formula, symmetry, functional, result
Ac5Mg10Cu3Ni2S20, Cmcm, ML-r²SCAN with spin–orbit coupling, valence-band spin-splitting coefficient α 0.0000 eV Å
BaNd2VO6, P2/m, ML-r²SCAN+U and HSE06, below-bandgap Fresnel reflectance 0.124